The (203) surface of Hf2Ga9Bi4Pd9 (space group Cmce) was studied in ML-r2SCAN meta-GGA, where its surface formation energy equals 0.9 J m⁻².